Estimates, from a fitted model

compound | ML-estimated band gap [electron volts]
Cu1.77Ag1.18SbSe4 [I-42m]: 0.43
Si0.04Ge0.96Te: 0.68
SrS3: 2.5
YbNb2BiO8: 3.7
CaScTlS3: 2.0
Cd0.7Zn0.3O: 2.6
K0.16Cs1.84NaGdBr6: 4.7
LaN5O14: 4.7
Ge0.4Sn0.6S: 1.3
HRhO2: 2.1
YbGaSeO2: 2.0
AgAl3K2Se6: 2.8
SiCu3GeTe4: 0.74
Lu0.3Tb0.7VO4: 3.6
Sb3Ru2: 0.21
K0.98SeSn0.02: 1.7
Ba0.97Y0.03B6: 2.3
Li1.9Ag0.1NiSe2: 1.0
AlAs2I9: 2.1
Sb0.2InP0.8: 0.9
CaV2Zn2O8: 3.0
LiS0.9Se0.1: 2.3
LiYSe2: 2.9
TiBr4O12: 3.7